Surrogate-model predictions

At the ML-estimated r²SCAN+rVV10 level, VN (100)/TiW (100) [bcc (100)] shows a W_sep of 3.21 J m⁻².
According to ML-estimated r²SCAN+rVV10, NbP (001)/SrNiF6 (11-20) (remark: this method failed a lab check: work of separation) has a W_sep of 5.28 J m⁻².
At the ML-estimated r²SCAN+rVV10 level, Pm-3n Mo3Ge(100) on Cmcm TiSi2(010) shows a W_sep of 4.63 J m⁻².
At the ML-estimated r²SCAN+rVV10 level, the Ir (111)–GaPO4 (01−12) interface (remark: this method failed a lab check: a work of adhesion's change between two substrates) shows a W_sep of 1.03 J m⁻².
At the ML-estimated r²SCAN+rVV10 level, Fm-3m Cu(111) on Pm-3n Nb3Te(111) shows a W_sep of 3.31 J m⁻².
According to ML-estimated r²SCAN+rVV10, Fm-3m DyH2(111) on F-43m InSb(111)B (remark: this method failed a lab check: work of separation) has a W_sep of 1.21 J m⁻².
According to ML-estimated r²SCAN+rVV10, Fm-3m La(111) on P-3m1 CaMg2Sb2(0001) (remark: this method failed a lab check: work of separation) has a W_sep of 1.32 J m⁻².
At the ML-estimated r²SCAN+rVV10 level, Mo2N (101)/hexagonal La (0001) shows a W_sep of 3.4 J m⁻².
At the ML-estimated r²SCAN+rVV10 level, Fm-3m LiCl(100) on Pbca HfO2(001) shows a W_sep of 0.85 J m⁻².
At the ML-estimated r²SCAN+rVV10 level, I4/m Ti5Te4(100) on P-3m1 Co2AlSi2(0001) shows a W_sep of 0.78 J m⁻².
According to ML-estimated r²SCAN+rVV10, Ccce AuSn4(001) on Fm-3m Co2MnSi(111) has a W_sep of 3.14 J m⁻².
At the ML-estimated r²SCAN+rVV10 level, Sb2Te (0001)/IrO2 (101) shows a W_sep of 1.06 J m⁻².
At the ML-estimated r²SCAN+rVV10 level, P63/mmc Ti2GaN(0001) on P63/mmc K3As(0001) (remark: this method failed a lab check: work of separation) shows a W_sep of 0.95 J m⁻².
At the ML-estimated r²SCAN+rVV10 level, P6/mmm LaCu2(0001) on P-3m1 Pr2O3(0001) (remark: this method failed a lab check: work of separation) shows a W_sep of 1.24 J m⁻².
According to ML-estimated r²SCAN+rVV10, TaP (001)/ScNi2 (111) has a W_sep of 4.81 J m⁻².
According to ML-estimated r²SCAN+rVV10, Sn (101)/TaO2 (110) has a W_sep of 1.06 J m⁻².
According to ML-estimated r²SCAN+rVV10, YZn (110)/AlB2-type YSi2 (11-20) has a W_sep of 2.01 J m⁻².
According to ML-estimated r²SCAN+rVV10, V (100)/FeNi3 (110) has a W_sep of 4.75 J m⁻².
According to ML-estimated r²SCAN+rVV10, IrSi (011)/Ba3SnO (100) has a W_sep of 2.08 J m⁻².
At the ML-estimated r²SCAN+rVV10 level, HfB12 (111)/HfGe2 (010) shows a W_sep of 4.15 J m⁻².
At the ML-estimated r²SCAN+rVV10 level, Fm-3m YH2(110) on I4/mmm WSi2(001) shows a W_sep of 2.17 J m⁻².
At the ML-estimated r²SCAN+rVV10 level, HoHg (100)/GaGeTe (0001) (remark: this method failed a lab check: work of separation) shows a W_sep of 1.65 J m⁻².
At the ML-estimated r²SCAN+rVV10 level, CdTe (111)A/La2GeI2 (0001) shows a W_sep of 0.23 J m⁻².
According to ML-estimated r²SCAN+rVV10, I-4 ZnIn2Te4(100) on Pm-3m Na3OCl(100) has a W_sep of 0.38 J m⁻².
According to ML-estimated r²SCAN+rVV10, Ta2GaC (0001)/Co2Al9 (101) has a W_sep of 4.46 J m⁻².
At the ML-estimated r²SCAN+rVV10 level, TaB2 (10-12)/KHgF3 (100) (remark: this method failed a lab check: work of separation) shows a W_sep of 3.43 J m⁻².
At the ML-estimated r²SCAN+rVV10 level, TaN (10-11) [P-62m]/Ni3Sn4 (20-1) shows a W_sep of 2.21 J m⁻².
At the ML-estimated r²SCAN+rVV10 level, Nb5N6 (0001)/Ru (0001) shows a W_sep of 2.45 J m⁻².
According to ML-estimated r²SCAN+rVV10, Ti5Al2C3 (0001)/Li2S (110) (remark: this method failed a lab check: work of separation) has a W_sep of 1.54 J m⁻².
At the ML-estimated r²SCAN+rVV10 level, P42/mnm TaO2(110) on Cmcm VB(010) shows a W_sep of 3.61 J m⁻².
According to ML-estimated r²SCAN+rVV10, AgAlSe2 (110)/RbTmO2 (0001) has a W_sep of 0.24 J m⁻².
At the ML-estimated r²SCAN+rVV10 level, Ni3B (001)/TaO2 (100) shows a W_sep of 2.28 J m⁻².